At the ML-r²SCAN with hybrid band edges, after melting in r²SCAN level, a-P0.6Mg0.4O1.9/InGaAs2 (remark: this method failed a lab check) shows a conduction-edge offset (insulator relative to the semiconductor) of 4.62 eV.
At the ML-r²SCAN with hybrid band edges level, a-Zn0.9Ba0.1O/1L-MoS2 (remark: a learned potential made the glass; this method failed a lab check) shows a conduction-edge offset (insulator relative to the semiconductor) of 1.02 eV.
According to ML-r²SCAN with hybrid band edges, a-Hf0.9La0.1O1.95/4H-SiC (remark: a learned potential made the glass; this method failed a lab check) has a conduction-edge offset (insulator relative to the semiconductor) of 0.83 eV.
At the ML-r²SCAN with hybrid band edges level, a-Ti0.9Y0.1O1.95/4H-SiC (remark: a learned potential made the glass; this method failed a lab check) shows a conduction-edge offset (insulator relative to the semiconductor) of -0.43 eV.
According to ML-r²SCAN with hybrid band edges, a-Al0.5Mg0.5O0.91N0.23/GaN (remark: a learned potential made the glass; this method failed a lab check) has a conduction-edge offset (insulator relative to the semiconductor) of 1.34 eV.
According to ML-r²SCAN with hybrid band edges, a-PTaO5/GaSb (remark: a learned potential made the glass; this method failed a lab check) has a conduction-edge offset (insulator relative to the semiconductor) of 1.64 eV.
At the ML-r²SCAN with hybrid band edges level, amorphous Zn0.9B0.1O1.05 on GaN (remark: a learned potential made the glass; this method failed a lab check) shows a conduction-edge offset (insulator relative to the semiconductor) of -0.25 eV.
According to ML-r²SCAN with hybrid band edges, amorphous C0.6Si0.4O2 on 4H-SiC (remark: a learned potential made the glass; this method failed a lab check) has a conduction-edge offset (insulator relative to the semiconductor) of 3.40 eV.
At the ML-r²SCAN with hybrid band edges level, amorphous B0.5Tm0.5O1.29N0.14 on Si (remark: a learned potential made the glass; this method failed a lab check; 4f levels left out) shows a conduction-edge offset (insulator relative to the semiconductor) of 2.14 eV.
According to ML-r²SCAN with hybrid band edges, a-Hf0.6Sc0.4O1.1N0.47/4H-SiC (remark: a learned potential made the glass; this method failed a lab check) has a conduction-edge offset (insulator relative to the semiconductor) of 0.12 eV.
According to ML-r²SCAN with hybrid band edges, amorphous Pr0.6Y0.4O1.29N0.14 on InGaAs2 (remark: a learned potential made the glass; this method failed a lab check; 4f levels left out) has a conduction-edge offset (insulator relative to the semiconductor) of 2.25 eV.
According to ML-r²SCAN with hybrid band edges, a-P0.6Mg0.4O0.73Pa0.18/GaN (remark: a learned potential made the glass; this method failed a lab check) has a conduction-edge offset (insulator relative to the semiconductor) of 1.39 eV.